Machine-learning estimates, not calculations

InTe(100) deposited on TiW(100) [bcc (100)]
functional: estimated r2SCAN+rVV10
work of separation: 2.51 J/m²

YZn(111) deposited on Zr(0001)
functional: estimated r2SCAN+rVV10
work of separation: 2.86 J/m²

VNi3(112) deposited on Zr(0001)
functional: estimated r2SCAN+rVV10
work of separation: 4.67 J/m²

P-3m1 La2O3(01-11) on P-3m1 MgI2(0001)
functional: estimated r2SCAN+rVV10
work of separation: 0.33 J/m²

Pd(111) deposited on ThO2(111)
functional: estimated r2SCAN+rVV10
remark: this method failed a lab check: work of separation
work of separation: 1.34 J/m²

ZrTe2(0001) deposited on TaBO4(110)
functional: estimated r2SCAN+rVV10
remark: this method failed a lab check: work of separation
work of separation: 0.23 J/m²

MgV2O6(001) deposited on RuGa2(001)
functional: estimated r2SCAN+rVV10
work of separation: 1.31 J/m²

Sb(0001)/PtSi(011) interface
functional: estimated r2SCAN+rVV10
remark: this method has passed no lab check, and failed one on pairs that react
work of separation: 0.88 J/m²

TiRu(110) deposited on Mg2Sn(110)
functional: estimated r2SCAN+rVV10
remark: this method failed a lab check: work of separation
work of separation: 2.42 J/m²

Pm-3n W(100) on Pnma SrCaSn(100)
functional: estimated r2SCAN+rVV10
remark: this method failed a lab check: work of separation
work of separation: 2.33 J/m²

Hf2N2S(0001) deposited on BaS3(100)
functional: estimated r2SCAN+rVV10
work of separation: 0.54 J/m²

ZnAl2S4(110) deposited on SnO2(110)
functional: estimated r2SCAN+rVV10
work of separation: 0.87 J/m²